Surrogate-model predictions

LuPd(110) [Pm-3m] on Hf$_5$Ge$_3$(10-10) [P6$_3$/mcm] by ML-estimated r2SCAN+rVV10 -> work of interfacial separation 3.03 J m⁻²
Im-3m Nb(110) on I4/mmm Ba4As2O(110) by ML-estimated r2SCAN+rVV10 (remark: this method failed a lab check: work of separation) -> work of interfacial separation 1.05 J m⁻²
Pnma ZrPtGe(100) on Pm-3m Ni3Si(100) by ML-estimated r2SCAN+rVV10 -> work of interfacial separation 4.41 J m⁻²
Fd-3m Ge(100) on P63/mmc MnTe(10-10) by ML-estimated r2SCAN+rVV10 -> work of interfacial separation 0.94 J m⁻²
BiAlO$_3$(11-20) [R3c] on InSb(110) [F-43m] by ML-estimated r2SCAN+rVV10 -> work of interfacial separation 0.78 J m⁻²
Cr$_5$B$_3$(101) [I4/mcm] on DyH$_2$(110) [Fm-3m] by ML-estimated r2SCAN+rVV10 -> work of interfacial separation 2.99 J m⁻²
C2/m Ni3Sn4(100) on Immm V3B4(001) by ML-estimated r2SCAN+rVV10 -> work of interfacial separation 3.98 J m⁻²
PmPo(100) [Fm-3m] on PbS(100) [Fm-3m] by ML-estimated r2SCAN+rVV10 (remark: this method failed a lab check: work of separation) -> work of interfacial separation 0.8 J m⁻²